Estimates, from a fitted model

Columns: ML-estimated E_g [eV]; ML-estimated thermal conductivity k [W/(m K)]; ML-estimated ε_∞; ML-estimated melting temperature T_m [K]
SrIn2Rh4Ge4: 0.42 5.4 18.8 1400
ReK₂F₉: 3.53 0.96 2.13 510
Zn₀.₉₅Hg₀.₀₅La₂S₄: 2.74 1.28 6.5 1700
CaSc₂P₄O₁₄: 6.48 3.95 2.74 1600
CaTm2O4 (Pnma): 5.62 2.41 3.77 2400
RbZnP2RhO8: 2.63 2.60 3.10 1300
Yb₂Zn₃P₂PbS₁₂: 2.21 1.06 5.7 1300
Cd₂SiGeP₄: 2.08 8.3 9.8 1200
Ge₀.₀₃Ba₀.₉₄Se₀.₉₇S₀.₀₆: 2.99 1.93 4.89 1900
PdCu₂S₂: 0.79 1.52 12.3 1200
Zn₂PrSrSb₃: 0.11 1.16 15.0 1300
GaInZnSe₄: 2.18 2.51 6.6 1300
Zn₀.₂₂Cu₁.₈₅SnHg₀.₈₈S₄.₁: 0.95 1.60 8.5 1100
Na₀.₂₅Cu₁.₆₇N₀.₁₈O₀.₉: 1.98 1.27 5.9 1100
Fe₃ZnYb₃O₁₀: 2.41 4.48 4.88 1900
GaSe₀.₅₈Te₀.₄₂: 1.75 7.4 8.0 1100